Machine-learning estimates, not calculations

3C-SiC, H_Si–V_Si complex in charge state +1 by ML-predicted r2SCAN -> long-range migration barrier 4.23 eV
α-Al2O3, Br on interstitial sites, q = +3 by estimated HSE06 -> migration barrier 2.67 eV